# ML estimates for known or invented materials (not calculations)

compound & symmetry & method & result \\
\hline
CoFeAl$_{5}$Si$_{2}$Ge & R$\bar{3}$m & ML-r²SCAN & plasma frequency 3.76 eV \\
SnMnF$_{6}$ & Pm & ML-HSE06 & optical permittivity ε$_{opt}$ 2.14 \\